Properties predicted by machine learning for materials that may not exist (not simulated directly)

With ML-r2SCAN+rVV10 with HSE06 band edges, we obtain for FeF₂(101) (P4₂/mnm)/Cu₂ZnGeSe₄(101) (I4̄2m) a barrier height for holes going from the film to the substrate of -0.88 eV.